ML estimates for materials that may not exist.

| Compound | Space group | System | Method | Remark | Result |
|---|---|---|---|---|---|
| monoclinic CrVO$_2$ | C2/m | one chromium and one vanadium atom with their lattice sites swapped, charge: 0 | ML-r2SCAN+U | - | site-exchange energy for two neighboring atoms 0.59 eV |
| amorphous Be0.6In0.4O1.2 on InGaAs2 | - | - | ML-r2SCAN with hybrid band edges | a learned potential made the glass; this method failed a lab check | conduction-band offset (Be$_{0.6}$In$_{0.4}$O$_{1.2}$ minus InGaAs$_2$) 0.95 eV |
| Ba2BeP2 | Ibam | - | ML-r2SCAN+rVV10 | - | r2SCAN-BTE orientationally averaged lattice thermal conductivity at 300 K in the isotopically pure limit 2.78 W/m-K |
| 1L MoSSe (Se side down) contacted by rhodium(111) | - | - | ML-r2SCAN+rVV10 | - | work of separation without relaxation 1.40 J/m^2 |
| orthorhombic TaIr(111) slab | Cmmm | - | ML-r2SCAN | - | work function φ 4.62 eV |
| triclinic K$_2$In$_2$B$_2$P$_4$O$_{16}$(OH)$_2$(001) slab | P-1 | from the bulk band edges | ML-r2SCAN | - | valence band maximum below the vacuum level 7.59 eV |
| a-Ca$_{0.53}$Nb$_{0.31}$Ba$_{0.16}$O$_{1.465}$ | - | - | ML-r2SCAN with HSE06's shift | a learned potential made the glass; this method failed a lab check | estimated E$_g$ (Tauc) 4.77 eV |
| monoclinic Ca$_4$Ga$_2$CN$_6$(100) slab | C2 | from the bulk band edges | ML-HSE06 | - | valence band maximum below the vacuum level 3.80 eV |
| trigonal SnGe$_5$O$_{12}$ | P-31m | - | ML-r2SCAN | - | electron effective mass m* 0.243 m₀ |
| interface between a-Ge$_{0.7}$Y$_{0.3}$O$_{1.85}$ and gallium nitride | - | - | ML-r2SCAN with hybrid band edges | a learned potential made the glass; this method failed a lab check | conduction-band offset (Ge$_{0.7}$Y$_{0.3}$O$_{1.85}$ minus GaN) 1.18 eV |
| Fe2Rh2Ga | R-3m | - | ML-r2SCAN | - | formation enthalpy -0.36 eV/atom |
| tetragonal Zr$_{12}$TlInSb$_8$(110) slab | P4mm | - | ML-RPBE | - | RPBE adsorption energy of H -0.88 eV |
| CuSn2GaS4 | I-42m | (001) surface | ML-r2SCAN | - | E$_{surf}$ 0.19 J/m^2 |
| CdY2Te4 | Pnma | - | ML-r2SCAN and r2SCAN+rVV10 | - | low-frequency dielectric constant 13.9 |
| CuCrO4·H2O | P-1 | - | ML-r2SCAN and HSE06 | - | low-frequency dielectric constant 7.5 |
| F-43m NiMnSb(110) contact on Fm-3m strontium chloride (111) | - | - | ML-r2SCAN+rVV10 with HSE06 band edges | this method failed a lab check | n-SBH 2.64 eV |
| Zr4VC5 | I4/mmm | (101) surface | ML-r2SCAN | - | work function φ 3.36 eV |
| a-In$_{0.51}$Si$_{0.36}$Ga$_{0.13}$O$_{1.68}$ | - | - | ML-r2SCAN+rVV10 | a learned potential made the glass | formation energy -2.26 eV/atom |
| monoclinic Ac$_5$Rh$_2$O$_{12}$ | C2/m | - | ML-r2SCAN | - | estimated E$_{gap}$ 0.06 eV |
| BePd on In2AsP(001) | - | - | ML-r2SCAN with HSE06 band edges | this method failed a lab check | n-SBH 0.00 eV |
| P6$_3$/mmc SrAgP(10-12)/P6$_3$22 barium aluminate (10-10) heterointerface, fit 2 | - | - | ML-r2SCAN+rVV10 with HSE06 band edges | - | valence-band offset (SrAgP minus BaAl$_2$O$_4$) 4.22 eV |
| CsFe(SeO4)2 | R-3 | at 300 K | ML-r2SCAN+U | - | isotopically pure κ$_{ph}$ 1.53 W/m-K |
| tetragonal Na$_2$InGaCoS$_5$ | I-4 | - | ML-r2SCANh | without LO-TO splitting | top zone-centre optical mode 353 cm-1 |
| KNb$_{0.5}$Ta$_{0.5}$O$_3$/lead hafnate heterostructure, pseudomorphic on SrTiO$_3$(001) | - | - | an ML model of a dielectric-dependent hybrid + spin-orbit coupling | this method failed a lab check | valence-band offset (KTa$_{0.5}$Nb$_{0.5}$O$_3$ minus PbHfO$_3$) -0.96 eV |
| Ca2BiRh2Au16 | Pmma | neutral Ca vacancy, Ca-rich | ML-r2SCAN | - | energy of formation 3.60 eV |
| monoclinic Ba$_6$Hg$_2$Te$_{10}$SO$_3$ | C2/m | - | ML-r2SCAN and r2SCAN+rVV10 | - | low-frequency dielectric constant 18.6 |
| tetragonal CaAg$_2$SnSe$_4$ | I4/m | at 300 kelvin | ML-r2SCAN | - | isotopically pure κ$_{ph}$ 0.40 W/m-K |
| tetragonal Cs$_2$Cl | P4/mmm | - | ML-r2SCAN, from the Fermi surface | - | ⟨ħω_p⟩ 2.11 eV |
| Al3Cd3SnSb9 | P1 | (11-2) surface, from the bulk band edges | ML-HSE06 | - | valence band maximum below the vacuum level 4.92 eV |
| tetragonal Hf$_8$IrPd$_3$O$_{24}$ | P4$_2$/mnm | - | ML-r2SCAN and HSE06 | - | ε$_{inf}$ 5.52 |
| amorphous Co76Ti16B8 | - | - | ML-r2SCAN | a learned potential made the glass | formation energy -0.04 eV/atom |
| rhombohedral LaBO$_3$ (lanthanum orthoborate) | R-3c | - | ML-r2SCAN | - | shear modulus μ 38.5 GPa |